1. Mo(110)/BaO-terminated BaZrO$_{3}$(001) interface: ML-r2SCAN+rVV10 with HSE06 band edges n-type Schottky barrier height 1.0 eV
2. Al(111) on Hf-ended SrHfO3(010) (orthorhombic perovskite structure): ML-r2SCAN+rVV10 with HSE06 band edges n-type Schottky barrier height 1.7 eV
3. RuAl(110)/AlF$_{3}$(01−12) interface: ML-r2SCAN+rVV10 with HSE06 band edges n-type Schottky barrier height 2.1 eV
4. Os(0001)/SnO(001) interface: ML-r2SCAN+rVV10 with HSE06 band edges n-type Schottky barrier height -0.1 eV
5. Al$_{3}$Sc(111)/Sc$_{2}$Si$_{2}$O$_{7}$(111) interface: ML-r2SCAN+rVV10 with HSE06 band edges n-type Schottky barrier height 1.7 eV
6. Nb(110)/ZnTiO$_{3}$(10−14) interface: ML-r2SCAN+rVV10 with HSE06 band edges n-type Schottky barrier height 1.0 eV
7. Pd(111)/InTaO$_{4}$(010) interface: ML-r2SCAN+rVV10 with HSE06 band edges n-type Schottky barrier height 2.4 eV
8. Al(111)/WO$_{3}$(001) interface: ML-r2SCAN+rVV10 with HSE06 band edges n-type Schottky barrier height 0.0 eV
9. Ta(110)/Y$_{2}$SiO$_{5}$(−111) interface: ML-r2SCAN+rVV10 with HSE06 band edges n-type Schottky barrier height 2.3 eV
10. Cu(111)/YF$_{3}$(010) interface: ML-r2SCAN+rVV10 with HSE06 band edges n-type Schottky barrier height 4.0 eV
11. Co(0001)/LiCl(110) interface: ML-r2SCAN+rVV10 with HSE06 band edges n-type Schottky barrier height 3.7 eV
12. Bi(0001)/CaTiO$_{3}$(100) interface: ML-r2SCAN+rVV10 with HSE06 band edges n-type Schottky barrier height 0.5 eV
13. Sb(0001)/BaSO$_{4}$(001) interface: ML-r2SCAN+rVV10 with HSE06 band edges n-type Schottky barrier height 4.6 eV
14. Ce(111) on YAlO3(010) (orthorhombic perovskite structure): ML-r2SCAN+rVV10 with HSE06 band edges n-type Schottky barrier height 3.0 eV
15. Co(0001)/brookite-structured TiO$_{2}$(001) interface: ML-r2SCAN+rVV10 with HSE06 band edges n-type Schottky barrier height 0.6 eV
16. W(110) on SiC(10−10) (4H structure): ML-r2SCAN+rVV10 with HSE06 band edges n-type Schottky barrier height 1.5 eV
17. TiN(001)/BaO(001) interface: ML-r2SCAN+rVV10 with HSE06 band edges n-type Schottky barrier height 0.3 eV
18. Pd(001)/Ti-terminated CaTiO$_{3}$(010) interface: ML-r2SCAN+rVV10 with HSE06 band edges n-type Schottky barrier height 1.0 eV
19. Au(111)/Li$_{3}$PO$_{4}$(010) interface: ML-r2SCAN+rVV10 with HSE06 band edges n-type Schottky barrier height 5.2 eV
20. Cu(111) on CaZrO3(001) (orthorhombic perovskite structure): ML-r2SCAN+rVV10 with HSE06 band edges n-type Schottky barrier height 1.9 eV
21. Ti(0001)/MgTiO$_{3}$(10−14) interface: ML-r2SCAN+rVV10 with HSE06 band edges n-type Schottky barrier height 0.8 eV
22. Pt(111) on Na2O(111) (antifluorite structure): ML-r2SCAN+rVV10 with HSE06 band edges n-type Schottky barrier height 2.7 eV
23. Ni(001) on AlN(10−10) (wurtzite structure): ML-r2SCAN+rVV10 with HSE06 band edges n-type Schottky barrier height 3.2 eV
24. Os(0001)/LaAlO$_{3}$(10−14) interface: ML-r2SCAN+rVV10 with HSE06 band edges n-type Schottky barrier height 1.9 eV